Compound  Space group  System  Theory  Remark  Result
GaAgSiO4  I-4, no. 82  -  ML-HSE06  -  predicted bandgap energy 3.59 eV
GaPtNi3La  P2/m, no. 10  -  ML-r2SCAN  -  shear elastic modulus 61 GPa
Ta3LuO9 (011) surface  P21/m, no. 11  -  ML-r2SCAN  -  E_vac − E_VBM 7.17 eV
CuSb4P2Pd  P4/nmm, no. 129  -  ML-r2SCAN  -  intrinsic resistivity at 300 K 25.6 μΩ·cm
ScCsS2  C2/c, no. 15  antisite Cs on the Sc sublattice (Cs_Sc)  ML-HSE06  further charges may be stable  (-/0) thermodynamic transition level above the valence band edge 1.38 eV
BeScCF  P63mc, no. 186  -  ML-r2SCAN  -  hole effective mass 1.06 m₀
Al6Co2BeO12  P-3m1, no. 164  -  ML-r2SCAN+U  -  shear elastic modulus 115 GPa
Ag8Ga2BiY  F222, no. 22  -  ML-r2SCAN+U  -  predicted bandgap energy 0.00 eV
TlCaSr3K3Se6  Cm, no. 8  -  ML-G0W0 with spin-orbit coupling  -  predicted bandgap energy 3.27 eV
V2BeO6  C2, no. 5  -  ML-r2SCAN  -  hole effective mass 4.1 m₀
Rh2Sn3Nb2O12  Cmcm, no. 63  antisite Sn on the Rh sublattice (Sn_Rh)  ML-r2SCAN with HSE06 band edges  further charges may be stable  (0/+) thermodynamic transition level above the valence band edge 1.09 eV
Li5NaO3  Imm2, no. 44  -  ML-r2SCAN+rVV10  -  shear elastic modulus 52 GPa
Al6Mg3K2Ge9As18  Cmcm, no. 63  -  ML-r2SCAN  -  shear elastic modulus 26.3 GPa
amorphous As73Ta27 oxide  -  -  ML-r2SCAN  a learned potential made the glass  formation energy -2.15 eV atom⁻¹
Ru(Ba) alloy at 900 K  -  -  ML-r2SCAN  -  free energy of solute segregation to grain boundaries -1.88 eV
CsGdF4  Pmma  -  ML-r2SCAN  -  predicted bandgap energy 6.00 eV
V(110) in contact with BaO(001)  -  -  ML-r2SCAN+rVV10 with HSE06 band edges  -  n-type SBH -0.12 eV
amorphous W69Ca31 oxide  -  -  ML-r2SCAN with HSE06's shift  a learned potential made the glass; this method failed a lab check  predicted Tauc optical gap 4.44 eV
CdCa15O4F24  Cm, no. 8  -  ML-PBE0  -  formation energy per atom -3.76 eV atom⁻¹
AlLu2N3 (210) surface  Pnma, no. 62  -  ML-r2SCAN  -  E_vac − E_VBM 3.79 eV
Ge0.53125Si0.46875/Ge on Si(110)  -  -  ML-HSE06+SOC  this method failed a lab check  valence band offset ΔEv (positive if lower in the second layer) -0.52 eV
Y5Mg7Fe6Pt6  P-3m1  -  ML-r2SCAN  -  bulk modulus B0 93 GPa
Si4Br5N2Cl5  P42/m  (100) surface, from the bulk band edges  ML-r2SCAN+rVV10  -  E_vac − E_VBM 7.24 eV
Mg2ScHf3N6  C2/m  -  ML-r2SCAN  -  bulk modulus B0 219 GPa
InCl  F-43m  (110) surface, from the bulk band edges  ML-HSE06  -  E_vac − E_VBM 5.47 eV
Sc3SmSe6  R-3, no. 148  -  ML-r2SCAN  -  high-frequency dielectric constant ε∞ (r2SCAN) 7.74
Sc3CuO6  P-31m, no. 162  -  ML-r2SCAN  -  predicted bandgap energy 1.14 eV
monolayer InSe on NiSi2(110)  -  -  ML-r2SCAN+rVV10 with HSE06 band edges  this method failed a lab check  n-type SBH 0.52 eV
Cd5Ra15As4S14 (100) surface  Cm, no. 8  -  ML-r2SCAN  -  surface formation energy 0.42 J/m²
TiZn2O4  Imma, no. 74  Cl at an interstitial site (Cl_i)  an ML model of the study of a defect (r2SCAN, against HSE06's band edges)  further charges may be stable  E_form (mid-gap Fermi level, growth conditions favoring the defect) 4.83 eV
crystalline NbW/a-HfO2 interface  -  -  ML-r2SCAN  a learned potential made the glass  unrelaxed Wad 3.01 J/m²
NaGeO2  C2/m, no. 12  -  ML-r2SCAN+U  -  hole effective mass 2.36 m₀